Estimates for ideal, clean interfaces

Ba(110)/ZrO2(100) (polar orthorhombic hafnia type) interface by ML-r2SCAN+rVV10 (remark: this method failed a lab check: a work of adhesion's change between two substrates) => work of separation 1.4 J/m²
Im-3m K(110) on P-6m2 NbN(10-12) by ML-r2SCAN+rVV10 => work of separation 1.34 J/m²
P-6m2 MoC(10-10) on R-3m BaGeF6(11-20) by ML-r2SCAN+rVV10 (remark: this method failed a lab check: work of separation) => work of separation 0.46 J/m²
fcc Rh(111)/cubic HfRu(110) interface by ML-r2SCAN+rVV10 => work of separation 5.12 J/m²